Surrogate-model predictions

When B2 HoRh(110) covered by tetragonal Mo3B2(201) is calculated with ML-predicted r2SCAN+rVV10, the work of separation is 3.6 J/m².

We ran ML-predicted r2SCAN+rVV10 on P-3m1 ZrS2(0001) on Fm-3m CeO2(111) and found that its work of separation is 0.5 J/m².

We ran ML-predicted r2SCAN+rVV10 on cubic ScAl3(100) covered by hcp Er(10-10) and found that its work of separation is 2.6 J/m².

We ran ML-predicted r2SCAN+rVV10 on cubic Co2MnSi(110) covered by CsCl-type NdCd(100) and found that its work of separation is 3.2 J/m².